amorphous Ir87B13 (at.%) by ML-r²SCAN (remark: a learned potential made the glass) -> energy of formation 0.09 eV atom⁻¹
amorphous (MgO)0.38(ZrO2)0.354(Na2O)0.146(Al2O3)0.12 by ML-r2SCAN+rVV10 (remark: a learned potential made the glass) -> energy of formation -3.10 eV atom⁻¹
amorphous Ba18Te76Se6 (at.%) by ML-r2SCAN+rVV10 (remark: a learned potential made the glass) -> energy of formation -0.39 eV atom⁻¹
amorphous Cu62Pb25Al13 oxynitride with 43% N by ML-r2SCAN+rVV10 (remark: a learned potential made the glass) -> energy of formation -0.84 eV atom⁻¹
amorphous Hf0.51Zr0.49O0.8N0.8 by ML-r2SCAN+rVV10 (remark: a learned potential made the glass) -> energy of formation -2.67 eV atom⁻¹
amorphous Ga42C48H10 (at.%, 1.889 g/cc) by ML-r2SCAN+rVV10 (remark: a learned potential made the glass) -> energy of formation 0.34 eV atom⁻¹
amorphous (Al2O3)0.802(SiO2)0.126(HfO2)0.072 by ML-r2SCAN+rVV10 (remark: a learned potential made the glass) -> energy of formation -3.23 eV atom⁻¹
amorphous Ni54Zr46 (at.%) by ML-r²SCAN (remark: a learned potential made the glass) -> energy of formation -0.32 eV atom⁻¹
amorphous Ni55Mo45 (at.%) by ML-r²SCAN (remark: a learned potential made the glass) -> energy of formation 0.15 eV atom⁻¹
amorphous Sr62Ti32Zn6 oxide by ML-r2SCAN+rVV10 (remark: a learned potential made the glass) -> energy of formation -3.21 eV atom⁻¹
amorphous (Al2O3)0.274(SiO2)0.519(B2O3)0.207 by ML-r2SCAN+rVV10 (remark: a learned potential made the glass) -> energy of formation -2.90 eV atom⁻¹
amorphous (Ta2O5)0.302(SiO2)0.561(Al2O3)0.137 by ML-r2SCAN+rVV10 (remark: a learned potential made the glass) -> energy of formation -3.00 eV atom⁻¹
amorphous Co76W11P13 (at.%) by ML-r²SCAN (remark: a learned potential made the glass) -> energy of formation 0.03 eV atom⁻¹
amorphous In24Te72Se4 (at.%) by ML-r2SCAN+rVV10 (remark: a learned potential made the glass) -> energy of formation -0.16 eV atom⁻¹
amorphous (Al2O3)0.449(ZnO)0.348(CaO)0.203 by ML-r2SCAN+rVV10 (remark: a learned potential made the glass) -> energy of formation -2.90 eV atom⁻¹
amorphous Ni10Si62C18H10 (at.%, 2.462 g/cc) by ML-r2SCAN+rVV10 (remark: a learned potential made the glass) -> energy of formation 0.16 eV atom⁻¹
amorphous S45In16Te39 by ML-r2SCAN+rVV10 (remark: a learned potential made the glass) -> energy of formation -0.19 eV atom⁻¹
amorphous (Ta2O5)0.47(La2O3)0.27(P2O5)0.26 by ML-r2SCAN+rVV10 (remark: a learned potential made the glass) -> energy of formation -3.13 eV atom⁻¹
amorphous P58Si42 by ML-r²SCAN (remark: a learned potential made the glass) -> energy of formation -0.04 eV atom⁻¹
amorphous Ni60Al15B9P16 (at.%) by ML-r²SCAN (remark: a learned potential made the glass) -> energy of formation -0.37 eV atom⁻¹
amorphous Si68Al32 oxynitride with 13% N by ML-r2SCAN+rVV10 (remark: a learned potential made the glass) -> energy of formation -2.72 eV atom⁻¹
amorphous Al46Co20H34 (at.%, 2.407 g/cc) by ML-r2SCAN+rVV10 (remark: a learned potential made the glass) -> energy of formation -0.02 eV atom⁻¹
amorphous Y0.33Ba0.26Si0.23Sr0.18O0.98N0.276 by ML-r2SCAN+rVV10 (remark: a learned potential made the glass) -> energy of formation -2.92 eV atom⁻¹
amorphous Ge29In27Cu24Zn20 oxide by ML-r2SCAN+rVV10 (remark: a learned potential made the glass) -> energy of formation -1.65 eV atom⁻¹